Crystal & Space group & Theory & Average elastic wave velocity v$_m$ [km s⁻¹] \\
\hline
Sn3AsS2 & I4/mmm & ML-DFT-r2SCAN & 2.5 \\
NH$_4$Cu(HPO$_4$)(H$_2$PO$_4$) & P2$_1$/c, monoclinic & ML-r²SCAN+rVV10 & 3.1 \\
Sc$_7$HfO$_4$N$_4$ & R-3m, rhombohedral & ML-DFT-r2SCAN & 5.5 \\
LuFe$_4$SnB$_3$Pt$_8$ & Amm2, orthorhombic & ML-DFT-r2SCAN & 2.4 \\
Li$_7$O$_2$ & R-3m, rhombohedral & ML-DFT-r2SCAN & 4.1 \\
LaSrPd2Si4 & Cmcm & ML-DFT-r2SCAN & 3.3 \\
ZrTi7Mn3Hg3S20 & P-1 & ML-DFT-r2SCAN & 2.5 \\
Ba$_4$Cu$_3$SnSe$_2$OF$_{10}$ & P2$_1$/c, monoclinic & ML-DFT-r2SCAN & 2.3 \\